Estimates, from a fitted model

Table. ML-estimated Young's modulus [GPa].
Mn6Cu16Sn7 120
Ta0.486Fe0.054Co0.3Al0.16 225
Ti0.39Ta0.58V0.024Nb0.006C 524
CTa0.91V0.09 515
Ag2Se0.95Te0.05 34.7
Zr0.12Ta0.88C0.94 512
Er3.55CoMg1.45 66
ZrV4N5 359